Output of a DFT surrogate for materials that may not exist (not calculations):

[ML-r2SCAN] cotunnite-type CdF2, neutral F monovacancy, F-rich regime: defect formation energy = 4.72 eV
[ML-r2SCAN] La-Y-Al compound La2YAl2 (Immm), neutral Y monovacancy, Y-rich regime: defect formation energy = 1.75 eV
[ML-r2SCAN] MgAg2GeTe4 (I-42m), neutral Ag monovacancy, Ag-rich regime: defect formation energy = 0.34 eV
[ML-r2SCAN] Bi2O2BrCl (P4mm), neutral O monovacancy, O-rich regime: defect formation energy = 4.12 eV
[ML-r2SCAN] copper tantalum oxide CuTaO3 (C2/m), neutral Cu monovacancy, Cu-rich regime: defect formation energy = 0.55 eV
[ML-r2SCAN] ZrTi7O16 (P1), neutral O vacancy, O-rich: defect formation energy = 4.85 eV
[ML-r2SCAN] vanadium silicide V3Si2 (P4/mbm), neutral Si monovacancy, Si-rich regime: defect formation energy = 2.54 eV
[ML-r2SCAN] Ca4Lu6O13 (I-43m), neutral Ca vacancy, Ca-rich: defect formation energy = 8.68 eV